Machine-learning estimates, not calculations

Calculations on magnesium at a hafnium site next to a manganese interstitial in polar orthorhombic HfO2 with ML-predicted HSE06 (remark: shallow levels aren't counted) yield a transition level above valence band (-1/-2) of 4.23 eV.

Calculations on the complex formed by substitutional vanadium on the carbon site and substitutional arsenic on the silicon site in 4H-silicon carbide with estimated HSE06 hybrid DFT (remark: shallow levels aren't counted) yield a transition level ε(+2/+1) measured from the VBM of 1.25 eV.